# Surrogate-model predictions for real and hypothetical materials (not simulated directly)

| Formula | Symmetry | Theory | Bulk modulus [GPa] |
|---|---|---|---|
| Ti2ZnC MAX phase | - | ML-PBEsol | 133 |
| Zn2CoSbO6 | R3 | ML-r2SCAN | 207 |